Crystal, Symmetry, Method, Static dielectric constant κ
BiCa3Te, "P-1, triclinic", ML-r²SCAN and r²SCAN+rVV10, 16.4
Se4SrY2, "C2/m, monoclinic", ML-HSEsol, 12.9
ordered MnBeTe1.75Se0.25, "I-42d, tetragonal", ML-r²SCAN and r²SCAN+rVV10, 8.7
Cl4CoNO3Rb3, "Pnma, orthorhombic", ML-r²SCAN+U and HSE06, 5.49
MnO3Ti, "Cc, monoclinic", "ML-r²SCAN+U, with HSE06's ε∞", 29.5
Al2HfO5, "R-3m, rhombohedral", ML-DFT (r2SCAN), 12.7
CuLiP2Sr2, "P-6m2, hexagonal", ML-r²SCAN+rVV10, 16.9
BiO4Te, "Cc, monoclinic", ML-DFT (r2SCAN), 37.1
DyO4Sc3Se2, "C2/c, monoclinic", ML-r²SCAN and r²SCAN+rVV10, 19.5
Be4MnSe5, "R-3, rhombohedral", ML-r²SCAN and PBEsol+U, 9.0
MgO9Ra2V3, "Cm, monoclinic", ML-r²SCAN+U and HSE06, 18.2
ordered Na2HfSe1.5S3.5, "P63/m, hexagonal", ML-r²SCAN+rVV10, 10.3
Li3O4P, "P-43m, cubic", ML-DFT (r2SCAN), 5.46
Sr16Al3GaOs4O32, Pmn21, ML-r²SCAN and HSE06, 15.3
ClCsI8Li2Si3, "P1, triclinic", ML-r²SCAN and r²SCAN+rVV10, 9.9
AgCaTe3Y, "Pnma, orthorhombic", ML-r²SCAN and r²SCAN+rVV10, 16.1
CdF8Sb2, "C2/m, monoclinic", ML-r²SCAN and r²SCAN+rVV10, 12.7
mullite-type Bi2Fe4O9, -, ML-DFT (r2SCAN), 16.9
NNbO3Zr, "P21/c, monoclinic", ML-hybrid DFT (HSE06), 27.7
LiMgP, Pnma, ML-DFT (r2SCAN), 13.9
Nb4O11Sr, "P6322, hexagonal", ML-DFT (r2SCAN), 118
AlRhSi2Tc2, "C2, monoclinic", ML-HSEsol, 41.0
FeAl(YO3)2, I-4, "ML-r²SCAN+U, with HSE06's ε∞", 20.1
C4H7LiO6, P21/c, ML-r²SCAN0, 4.09
O6ScTaY2, "P21/c, monoclinic", ML-DFT (r2SCAN), 22.6
Ba3LaNb3O12, "R3, rhombohedral", ML-DFT (r2SCAN), 50.8
ordered Na0.5Li0.5TeHO4, "P21/c, monoclinic", ML-r²SCAN and r²SCAN+rVV10, 8.2
AgAs2InO7, "C2/c, monoclinic", ML-DFT (r2SCAN), 9.3
CuO7P2Rh, "P21, monoclinic", ML-hybrid DFT (HSE06), 7.8
BaO13Ti6, "P-1, triclinic", ML-hybrid DFT (HSE06), 48.2
InMg2Cr3S8, R-3m, ML-r²SCAN and HSE06, 10.0
Ga4SnGe3F28, P-1, ML-r²SCAN and r²SCAN+rVV10, 5.65